Machine-learning estimates, not calculations

Q: What does ML-estimated r2SCAN give for the -1 state of N atom at an interstitial site in monoclinic ZrO2?
A: The migration barrier is 2.01 eV.

Task: estimate the surrogate r2SCAN result for Si-site Mn with an adjacent Si vacancy in NiSi (orthorhombic).
Answer: activation energy for migration 1.72 eV

Q: What does estimated r2SCAN give for La(Co) diffusing via V(Co) in Co (P63/mmc) (hcp)?
A: The kinetic barrier to long-range diffusion is 1.45 eV.

Task: estimate the ML-r2SCAN result for Ag migration by the interstitial mechanism in In2O3 (Ia-3) (bixbyite, charge +2).
Answer: kinetic barrier to long-range diffusion 0.86 eV

Q: What does ML-predicted r2SCAN give for P-site I with an adjacent P vacancy, q = -1 in InP (F-43m) (zinc-blende)?
A: The migration enthalpy is 2.57 eV.

Q: What does surrogate r2SCAN give for Mg migration by the interstitial mechanism in SiC (F-43m) (3C, charge 0)?
A: The diffusion barrier is 1.8 eV.

Task: estimate the ML-r2SCAN result for interstitial Pt atoms in the +1 charge state in HfSiO4 (I41/amd) (zircon-type).
Answer: diffusion barrier 0.84 eV

Task: estimate the ML-r2SCAN result for the +3 state of interstitial La in ZnSe (zinc-blende).
Answer: kinetic barrier to long-range diffusion 1.28 eV